ML-r²SCAN gives Ni31CdO32 [Pm-3m] an ε(0) of 13.